Machine-learning estimates for materials that may not exist (not simulated directly):

crystal & method & remark & work of adhesion [J m-2] \\
\hline
two-layer Nb$_{3}$IrS$_{8}$ & ML-r²SCAN+rVV10 & this method failed a lab check & 0.354 \\
two-layer MnAs$_{2}$S$_{7}$ & ML-r²SCAN+rVV10 & this method failed a lab check & 0.251 \\
two-layer IrNiTe$_{4}$ & ML-r²SCAN+rVV10 & this method failed a lab check & 0.747 \\
two-layer TaVSe$_{5}$ & ML-r²SCAN+rVV10 & this method failed a lab check & 0.347 \\